According to ML-r²SCAN, Co3ZnGa2 (P42/m, no. 84) has a square root of the mean-square Fermi velocity of 3.99 ×10⁵ m/s.
According to ML-r²SCAN, YTa6C3Se6 (C2/m, no. 12) has a square root of the mean-square Fermi velocity of 5.37 ×10⁵ m/s.
According to ML-r²SCAN, Ca2Zn5Ga2Sn (P4/mbm, no. 127) has a square root of the mean-square Fermi velocity of 7.12 ×10⁵ m/s.
According to ML-r²SCAN, Hg6Cd (P4/mmm) has a square root of the mean-square Fermi velocity of 11.0 ×10⁵ m/s.
According to ML-r2SCAN+rVV10, Ag2InGeS4 (I-4) has a square root of the mean-square Fermi velocity of 2.53 ×10⁵ m/s.
According to ML-r²SCAN, MgFe2Ca3 (P4/mmm, no. 123) has a square root of the mean-square Fermi velocity of 3.73 ×10⁵ m/s.
At the ML-r²SCAN level, Co2ScSn4 (Amm2, no. 38) shows a square root of the mean-square Fermi velocity of 3.60 ×10⁵ m/s.
According to ML-r²SCAN, Zr2Ta3Ti4 (P21/c, no. 14) has a square root of the mean-square Fermi velocity of 1.82 ×10⁵ m/s.